Surrogate-model predictions

## YB12(100) on top of In(110)
surrogate r²SCAN+rVV10 results
work of separation: 1.97 J/m²

## Au(111) on top of ZnCl2(010)
surrogate r²SCAN+rVV10 results
remark: this method failed a lab check: work of separation
work of separation: 0.5 J/m²